Values estimated by a neural network for known or invented materials (not simulated directly).

With ML-DFT (r2SCAN), we obtain for LaZn4 on Ga2AsP(001) an interfacial energy γ of -0.22 J m-2. With ML-r2SCAN+rVV10, we obtain for a (10$\bar{1}$3) slab of trigonal YTlGeBr$_6$ in P312 a surface energy per unit area of 0.18 J m-2. With ML-DFT (r2SCAN), we obtain for AuSiAs in R3m a high-frequency dielectric constant of 12.3. Calculations on tetragonal Ru$_{12}$MnSb$_3$ in P4/mmm with ML-DFT (r2SCAN) yield an elastic shear modulus of 115 GPa. Calculations on monoclinic AgNb$_{14}$Ta$_6$O$_{37}$ in Cm with ML-DFT (r2SCAN) yield an estimated band gap of 0.00 eV. With ML-r2SCAN+rVV10, we obtain for orthorhombic ZnInSb$_3$ in Cmcm an E$_{form}$ of 0.03 eV per atom. With ML-DFT (r2SCAN), we obtain for the largely disordered RuSc/amorphous ZrO$_2$ interface (remark: a learned potential made the glass) an unrelaxed interfacial separation energy per unit area of 4.85 J m-2. Calculations on spinel MoLi$_2$O$_4$ with ML-hybrid DFT (HSE06) yield a high-frequency dielectric constant of 3.31.